Rough figures, taken from calculations and perturbed at random.

The E_bind (positive = bound) for neutral defects obtained with approximate HSE06 for Sn on In's site next to Te on As's site in CuAu-I ordered InGaAs2 (P-4m2, an ordered alloy) is -0.14 eV.
Approximate HSE06 | Zn on Si's site next to interstitial Ni in diamond cubic Si (Fd-3m) | E_bind (positive = bound) for neutral defects | about 1.24 eV
For C on As's site next to interstitial Li in zinc-blende GaAs (F-43m), the E_bind (positive = bound) for neutral defects at the approximate HSE06 level of theory is about 1.7 eV.
At the approximate HSE06 level, the E_bind (positive = bound) for neutral defects for a complex of a substitutional N impurity at the O site and a substitutional Ca impurity at the Al site in α-Al₂O₃ is about 1.6 eV.
Our approximate HSE06 estimate of the E_bind (positive = bound) for neutral defects for a complex of an As monovacancy and a substitutional N impurity at the As site in zinc-blende AsGa (F4̄3m, #216) (remark: N_As–v_As can rearrange into a lower defect; v_As can rearrange into a lower defect) is about 0.1 eV.
Modelling a complex of F in an interstitial position and a substitutional Ge impurity at the Si site in α-quartz O₂Si (remark: Ge_Si–F_i can rearrange into a lower defect; F_i can rearrange into a lower defect) with approximate HSE06, one finds that the E_bind (positive = bound) for neutral defects is -0.07 eV.
